Properties predicted by machine learning for materials that may not exist (not calculations)

When In0.25Ga0.75As0.25Sb0.75/Al0.875Ga0.125Sb on GaAs(001) is calculated with ML-HSE06 + spin-orbit coupling (remark: this method failed a lab check), the valence band offset E_v(first layer) − E_v(second layer) is 0.3 eV. When monoclinic Ga2Na3Si3P3O18 (Cc) is calculated with ML-r2SCAN, the G-modulus is 39 GPa. We ran ML-r2SCAN on non-crystalline Al21.1Zn15.4W4.1O59.3 (remark: a learned potential made the glass) and found that its total dielectric constant (electronic + ionic) is 11. When monoclinic Ti2Hf3C5 (C2/m) is calculated with ML-r2SCAN, the G-modulus is 191 GPa. We ran ML-HSE06 on a Se_Hg center in orthorhombic ZnHg2Se3 (Imm2) (remark: further charges may be stable) and found that its trap level E_t − E_v (+1/0) is 0.2 eV. When a N_S center in trigonal ZrHfNi2S6 (P312) (in the growth that favours it most) is calculated with ML-r²SCAN+rVV10 with HSE06 band edges (remark: further charges may be stable), the midgap formation energy is 1.9 eV. We ran ML-r2SCAN on LaCo2GaC (Cmcm) and found that its average linear thermal expansion coefficient at 300 K is 10 10⁻⁶/K. When the (230) facet of orthorhombic PbMgNa2S4 (Pmn21) is calculated with ML-r²SCAN+rVV10, the E_surf is 0.4 J m⁻². When a Mg_Ti center in monoclinic Ti2Lu2O7 (C2/m) is calculated with an ML model of the study of a defect (r²SCAN, against HSE06's band edges) (remark: further charges may be stable), the energy of formation of the defect with the Fermi energy at the gap centre, in the growth limit that favours it is 1.3 eV. We ran an ML model of the study of a defect (r²SCAN+rVV10, against HSE06's band edges) on Na vacancy in CsNa2Ag4P7 (C2/c) (remark: further charges may be stable) and found that its energy of formation of the defect with the Fermi energy at the gap centre, in the growth limit that favours it is 0.4 eV. When the YCo2/GaN(0001) contact is calculated with ML-r²SCAN with HSE06 band edges (remark: this method failed a lab check), the Schottky barrier height for electrons is 0.8 eV. When the (121) facet of tetragonal Sn4Sc (I4/m) is calculated with ML-r2SCAN, the E_surf is 0.5 J m⁻². We ran ML-HSE06 + spin-orbit coupling on the GaSb/Al0.125Ga0.875As0.25Sb0.75 heterojunction on a (001) InP substrate (remark: this method failed a lab check) and found that its conduction band offset E_c(second layer) − E_c(first layer) is -0.1 eV. We ran ML-r2SCAN on monoclinic Ba4NaSb3O12 (P21/c) and found that its m_h is 5 mₑ. We ran ML-r²SCAN+rVV10 with HSE06 band edges on the CaS(100) [Fm-3m]/Cs2TeCl6(111) [Fm-3m] interface, lattice match 2 and found that its valence band offset E_v(film) − E_v(substrate) is 1.8 eV. When a single niobium impurity atom in face-centered cubic Au is calculated with ML-r2SCAN, the solution enthalpy referenced to the pure solute element is 0.1 eV. When ZrSiSe(001) [P4/nmm] on AlAs(110) [F-43m] is calculated with ML-r²SCAN+rVV10 with HSE06 band edges (remark: this method failed a lab check), the Schottky barrier height for electrons is 1.0 eV. When the (10-13) surface of Mn3Co5Bi4 (P6/mmm) is calculated with ML-RPBE, the sulfur adsorption energy calculated with the RPBE functional is -1.5 eV. When Pt2HfGe (Cmcm) is calculated with ML-r2SCAN, the predicted band gap is 0.0 eV. When triclinic TiHf3Nd4O14 (P-1) is calculated with an ML model of an optimally tuned hybrid (remark: 4f levels left out), the predicted band gap is 5.5 eV. We ran ML-r²SCAN+rVV10 with HSE06 band edges on the Nb2O5(001) [C2/c]/AlSb(100) [F-43m] interface, lattice match 2 and found that its valence band offset E_v(film) − E_v(substrate) is -3.6 eV. When 1L phosphorene contacted by Pd(111) is calculated with ML-r²SCAN+rVV10 with HSE06 band edges (remark: this method failed a lab check), the Schottky barrier height for electrons is 0.5 eV. We ran ML-r²SCAN with HSE06 band edges on an Al_Ga center in cubic AlGa3N4 (P-43m) (in the growth that favours it most) (remark: further charges may be stable) and found that its midgap formation energy is -0.1 eV. We ran ML-r²SCAN+rVV10 with HSE06 band edges on Pt3Ge(101) [I4/mcm] on K2Se(110) [Fm-3m], lattice match 2 (remark: this method failed a lab check) and found that its Schottky barrier height for electrons is 1.0 eV.